Machine-learning estimates (not first-principles results):

| Compound | Space group | Theory | Estimated bandgap energy [eV] |
|---|---|---|---|
| orthorhombic strontium yttrium gallium sulfide (Sr2YGaS5) | Cmc21 | ML-HSE | 2.82 |
| triclinic C14H21N3OTe | P-1 | ML-HSE | 3.42 |
| monoclinic C13H14F3NaO3 | P21 | ML-HSE | 5.18 |
| tetragonal MgPd9Bi2 intermetallic | P4/mmm | ML-HSE | 0.00 |